ML estimates for possibly hypothetical materials (not first-principles results):

Crystal & Symmetry & Case & Theory & Remark & Result \\
\hline
Co$_2$CrCa & R-3m & pair of Co_Cr and Cr_Co antisite defects, charge: 0 & ML-r2SCAN meta-GGA & - & energy to exchange two nearby atoms 0.11 eV \\
LaRu2Al2 & I4/mmm & - & ML-r2SCAN meta-GGA & - & plasma energy in r2SCAN 3.89 eV \\
Ga17Cu15 & P21 & - & ML-r2SCAN meta-GGA & - & shear modulus 47.5 GPa \\
Mn in the Cu matrix (T = 450 K) & - & - & ML-r2SCAN meta-GGA & - & free energy of segregation to grain boundaries -0.24 eV \\
GaAs$_{1-x}$Sb$_x$ (x = 0.875)/GaAs$_{1-x}$P$_x$ (x = 0.9375) heterostructure, pseudomorphic on Al$_{0.5}$Ga$_{0.5}$P(001) & - & - & ML-HSE06+SOC & this method failed a lab check & hole barrier from the first layer into the second 1.65 eV \\
amorphous aluminum silicon zirconium oxide (Si/(Al+Si+Zr) = 0.27, Zr/(Al+Si+Zr) = 0.11) & - & - & ML-r2SCAN meta-GGA & a learned potential made the glass & static dielectric constant 8.2 \\
RbInZnTe3 & Cmcm & - & ML-r²SCAN and r²SCAN+rVV10 & - & static dielectric constant 16.0 \\
Hf$_2$Ti$_3$Cr$_2$N$_7$ & Cmce & - & ML-r2SCAN meta-GGA & - & shear modulus 171 GPa \\
Ca$_2$Hf$_7$O$_{16}$ & R-3 & $\mathrm{Cr_{Hf}}$ & ML-HSE06 hybrid DFT & further charges may be stable & transition level above valence band (0/-1) 1.90 eV \\
(1 1 2) Pb$_5$O$_2$(PO$_4$)$_2$ surface & P-1 & from the bulk band edges & ML-r2SCAN meta-GGA & - & ionization energy 5.72 eV \\
Rb$_2$Se$_2$ & P-62m & $\mathrm{Br_{Se}}$ & ML-HSE06 hybrid DFT & further charges may be stable & transition level above valence band (+1/0) 0.54 eV \\
(0 1 1) C$_6$H$_{12}$CuN$_2$O$_8$ surface & Fdd2 & - & ML-r²SCAN+rVV10 & - & surface energy 0.28 J/m2 \\
amorphous Te-Sb-Ge-As (26 at.% Sb, 14 at.% Ge and 12 at.% As, balance Te) & - & - & an ML model of a learned potential & - & density 5.68 g/cm³ \\
Bi (elemental bismuth) & R-3m & silicon dissolved at low concentration & ML-r²SCAN+rVV10 & - & heat of solution from its element 1.23 eV \\
(0 0 1) Ti$_4$Fe$_4$Si$_7$ surface & I4/mmm & - & ML-r2SCAN meta-GGA & - & work function 4.29 eV \\
In2HfTeO8 & Cmmm & (010) surface, from the bulk band edges & ML-r²SCAN+U & - & ionization energy 7.86 eV \\
Mo$_5$Ge$_3$(100)/BeO(10-10) junction & - & - & ML-r²SCAN+rVV10 & this method failed a lab check & work of separation 0.99 J/m² \\
AgNiAlF6 & P312 & - & ML-r2SCAN meta-GGA & - & formation energy -2.70 eV/atom \\
Ba$_3$SSe$_2$ & P-3m1 & - & ML-r²SCAN+rVV10 & - & hole mass 1.00 m_e \\
GaAs$_{1-x}$P$_x$ (x = 0.1875)/Zn$_{0.4375}$Mg$_{0.5625}$S$_{0.1875}$Se$_{0.8125}$ heterostructure, pseudomorphic on Al$_{0.75}$Ga$_{0.25}$As(001) & - & - & ML-HSE06+SOC & this method failed a lab check & electron barrier from the first layer into the second 0.16 eV \\
Sr$_2$CaBN$_3$ & P4/mmm & $\mathrm{Nd_{Ca}}$ & ML-r²SCAN with HSE06 band edges & further charges may be stable; 4f levels left out & transition level above valence band (+1/0) 1.66 eV \\
SrOs$_3$RhB$_4$ & Pc & - & ML-r2SCAN meta-GGA & - & formation energy -0.33 eV/atom \\
Cu2InAlTe4 & I-4 & Sb on Te's site & ML-r²SCAN+rVV10 with HSE06 band edges & further charges may be stable & transition level above valence band (0/-1) 0.24 eV \\
ScRe2 on CdS(0001) & - & - & ML-r2SCAN meta-GGA & - & interface energy -0.76 J/m² \\